Machine-learning estimates for materials that may not exist (not calculations)

Crystal; Space group; Functional; Hydrostatic bulk modulus [GPa]
S₄MgPdAl₂; R-3m; ML-r2SCAN; 78